Crystal & Space group & Case & Theory & Remark & Result \\
\hline
In7AlAs8 & F-43m & - & ML-r2SCAN meta-GGA & - & B$_{0}$ 59 GPa \\
Mg$_{2}$Ru$_{3}$O$_{8}$ (magnesium ruthenium oxide) & P6$_{3}$mc & interstitial O & ML-r²SCAN with HSE06 band edges & further charges may be stable & ε(+/0) − E$_{v}$ 0.80 eV \\
In15Te2Pd8Se12S3 & R-3m & - & ML-DFT (PBEsol) & - & G 22.4 GPa \\
Na3GaAs2 & P63mc & - & an ML model of an optimally tuned hybrid with spin-orbit coupling & - & predicted band gap 1.08 eV \\
La$_{5}$CuS$_{8}$ (lanthanum copper sulfide) & I$\bar{4}$ & temperature: 300 & ML-r²SCAN+rVV10 & - & directionally averaged lattice thermal conductivity κ$_{l}$ at room temperature for a monoisotopic composition (Peierls–Boltzmann equation, r2SCAN) 1.20 W m-1 K-1 \\
Ge(100) with an Y$_{3}$Au$_{2}$ overlayer & - & - & ML-r2SCAN meta-GGA & - & interface energy E$_{int}$ -1.10 J/m² \\
PbTiO3/CaHf0.5Sn0.5O3 on Ba0.5Pb0.5TiO3(001) & - & - & an ML model of a dielectric-dependent hybrid with spin–orbit coupling & this method failed a lab check & conduction band offset E$_{c}$(second layer) − E$_{c}$(first layer) 2.72 eV \\
glassy Si$_{46}$S$_{44}$Se$_{10}$ & - & - & an ML model of a learned potential & - & density ρ 2.11 g/cm³ \\
Bi4O5 & I4/m & (120) surface & ML-r2SCAN meta-GGA & - & workfunction 3.41 eV \\
cubic Sc$_{2}$O$_{3}$(100) on tetragonal ZnF$_{2}$(110) & - & - & ML-r²SCAN+rVV10 with HSE06 band edges & - & valence band offset E$_{v}$(film) − E$_{v}$(substrate) 1.83 eV \\
glassy 38La$_{2}$O$_{3}$–33Nb$_{2}$O$_{5}$–29Ta$_{2}$O$_{5}$ (mol%) & - & - & ML-r²SCAN+rVV10 & a learned potential made the glass & Young's modulus (Y) 79 GPa \\
Ir(001) in contact with AlN(10$\bar{1}$0) (wurtzite type) & - & - & ML-r²SCAN+rVV10 & this method failed a lab check & interface separation energy 3.32 J/m² \\
Nb & Im-3m & dilute W solute & ML-r2SCAN meta-GGA & - & solution enthalpy referenced to the pure solute element -0.05 eV \\
YCr2TiC & Cmcm & (011) surface & ML-RPBE & - & ΔE_N (RPBE) -2.32 eV \\
Mn4FeB7O13F5 & C2/m & - & ML-r²SCAN+U & - & hole effective mass 30.4 m₀ \\
a-HfO$_{2}$ with a NiW overlayer & - & - & ML-r2SCAN meta-GGA & a learned potential made the glass & ideal work of separation with unrelaxed surfaces 2.43 J/m² \\
V$_{3}$S (vanadium sulfide) & P4$_{2}$/nbc & - & ML-r2SCAN meta-GGA & - & mean linear CTE at room temperature 8.5 ppm/°C \\
tetragonal KAlF$_{4}$(001)/orthorhombic Sr$_{3}$GeO(010) interface, lattice match 3 & - & - & ML-r²SCAN+rVV10 & this method failed a lab check & work of separation per unit area 0.66 J/m² \\
TmTaO$_{4}$ (thulium tantalum oxide) & C2/c & (22$\bar{1}$) surface plane, from the bulk band edges & ML-r2SCAN meta-GGA & 4f levels left out & IP 7.64 eV \\
KSrSb (potassium strontium antimonide) & P4/nmm & - & ML-r²SCAN+rVV10 & - & E$_{form}$ -0.94 eV per atom \\
Hg0.6875Cd0.3125S0.125Se0.875/GaP0.9375Sb0.0625 on Zn0.75Cd0.25Se(001) & - & - & ML-HSE06 with spin–orbit coupling & this method failed a lab check & valence band offset E$_{v}$(first layer) − E$_{v}$(second layer) -0.06 eV \\
NbVO$_{4}$ (niobium vanadium oxide) & I4$_{1}$md & neutral vanadium-site vacancy, at the V-rich extreme & ML-r²SCAN+U & - & E$_{form}$ 5.58 eV \\
BaSn$_{2}$S$_{3}$ (barium tin sulfide) & P2$_{1}$/m & B interstitial defect & an ML model of the study of a defect (r²SCAN+rVV10, against HSE06's band edges) & further charges may be stable & formation energy of the defect with the Fermi level at mid-gap, under growth conditions that favour it 2.41 eV \\
InSn$_{2}$Bi intermetallic & I$\bar{4}$2d & (100) surface plane & ML-r²SCAN+rVV10 & - & γ$_{surf}$ 0.51 J/m² \\
Cs2La2US6 & C2/m & temperature: 300 & ML-r²SCAN+rVV10 & - & directionally averaged lattice thermal conductivity κ$_{l}$ at room temperature for a monoisotopic composition (Peierls–Boltzmann equation, r2SCAN) 1.66 W m-1 K-1 \\
MgZn$_{5}$Ti$_{2}$ intermetallic & P$\bar{3}$1m & - & ML-r2SCAN meta-GGA & - & ħω_p 3.29 eV \\
hexagonal TaSi$_{2}$(10$\bar{1}$0)/hexagonal Si$_{3}$N$_{4}$(10$\bar{1}$0) interface & - & - & ML-r²SCAN+rVV10 & this method failed a lab check & work of separation per unit area 3.05 J/m² \\
Ag$_{2}$Fe$_{3}$Si (silver iron silicide) & P6$_{3}$/mmc & (10$\bar{1}$1) surface plane & ML-r2SCAN meta-GGA & - & workfunction 4.20 eV \\
body-centered cubic Ag$_{3}$PO$_{4}$ & - & neutral O-site vacancy, at the O-rich extreme & ML-HSE06 hybrid DFT & - & E$_{form}$ 3.07 eV \\
Ni$_{2}$Tl$_{2}$RbKF$_{12}$ & P$\bar{1}$ & - & ML-r2SCAN meta-GGA & - & electron effective mass 0.80 m₀ \\
MoV$_{64}$Si$_{31}$C$_{32}$ & P$\bar{6}$m2 & - & ML-r2SCAN meta-GGA & - & predicted band gap 0.00 eV \\
Sr$_{2}$InAlO$_{5}$ (strontium indium aluminum oxide) & Ima2 & (231) surface plane & ML-r²SCAN+rVV10 & - & γ$_{surf}$ 1.52 J/m² \\